Within ML-r2SCAN+rVV10 shifted to the HSE06 gap, monoclinic C₂H₃ZnP₄S (space group P2₁/c, monoclinic) is found to have an onset of direct absorption at 10 per μm of 3.66 eV.

trigonal InAlWO₆ (space group P321, trigonal) was studied in ML-r2SCAN+rVV10, where its elastic constant (C13) equals 135 GPa.

Within ML-HSE06 + SOC, Ge/Si0.59375Ge0.40625 on GaAs(001) is found to have a predicted second layer's gap of 0.81 eV.

Within ML-DFT-r2SCAN, cubic GaSi₅ (space group Pm3̄n, cubic) is found to have a states at Fermi level of 0.241 per eV per atom.

Ba2La3Si3O12H (space group P63/m) was studied in ML-DFT-HSE06, where its predicted least direct gap equals 6.21 eV.

Within ML-DFT-r2SCAN, ThMgB (space group Cmcm) is found to have a daylight through a 10 nm film of 22.7 %.

Within ML-DFT-r2SCAN, a neutral Ti vacancy in Ca4Zr3TiO12 (space group I4mm) (Ti-rich) is found to have a change of net moment of 0.81 μB.

A neutral oxygen-site vacancy (VO) in orthorhombic Cr₃Fe₄Bi₇O₂₂ (space group Cmmm, orthorhombic) was studied in ML-DFT-r2SCAN, where its change of the net moment by a vacancy equals 0.001 μB.

Within ML-r2SCAN+rVV10, rhombohedral AcMg₃P₃ (space group R3̄, rhombohedral) is found to have a hole density of states mass of 1.50 m_e.

trigonal AgC₂N₃ (space group P3₁21, trigonal) was studied in ML-r2SCAN+rVV10 and r2SCAN, where its largest thickness coupling k2 equals 0.00 %.

monoclinic Rb₃TlW₆Se₂O₂₄ (space group P2₁/m, monoclinic) was studied in ML-r2SCAN + SOC, where its conduction spin splitting coefficient α equals 0.0000 eV Å.

Within ML-DFT-r2SCAN, monoclinic MgFe₄O₇ (space group C2/c, monoclinic) is found to have an electron Frohlich coupling of 5.2.

orthorhombic SrBi₂O₄ (space group Fmm2, orthorhombic) was studied in ML-DFT-r2SCAN, where its refractive index equals 2.24.

monoclinic Co₂BaPdO₆ (space group P2₁/c, monoclinic) was studied in ML-DFT-r2SCAN, where its vibrational free energy (50 K) equals 67.0 meV/atom.

Within ML-DFT-HSE06, Fr2AlP3O10 (space group P21/c) is found to have a predicted least direct gap of 6.50 eV.

Within ML-r2SCAN+rVV10, cubic Ba₆Ga₂NF (space group Fm3̄m, cubic) is found to have a volume of 32.8 Å³ per atom.

Within ML-r2SCAN+rVV10, trigonal Ga₃BSe₆ (space group P31m, trigonal) (for T = 300 K) is found to have a heat capacity weighted anharmonic linewidth percent of frequency of 1.36.

Within ML-DFT-r2SCAN, tetragonal SrYTa₂Al₃ (space group I4/mmm, tetragonal) is found to have a states at Fermi level of 0.65 per eV per atom.

Within ML-DFT-r2SCAN, tetragonal ZnCoPtSn (space group P4₂/mmc, tetragonal) is found to have a size of the spin polarisation at Fermi level of 2.1 %.

Within ML-DFT-r2SCAN, HfYAsSb (space group P63mc) is found to have a permittivity at 633 nm (ε1) of 6.9.

Within ML-r2SCAN+rVV10, Sr2AuGaB (space group P21/m) is found to have a colour CIELAB (L*) of 72.7.

a film of Zn (0001) on Ni₂B (112) (CuAl2 type) was studied in ML-r2SCAN+rVV10 (remark: this method failed a lab check), where its contact angle equals 0 degrees.

triclinic Na₆Zn₂FeSe₄O₂ (space group P1, triclinic) was studied in ML-r2SCAN+U and HSE06, where its largest longitudinal e equals 0.32 C/m².

Within ML-DFT-r2SCAN, monoclinic ScGeBO₅ (space group C2/c, monoclinic) is found to have a mean longitudinal polar phonon of 82.7 meV.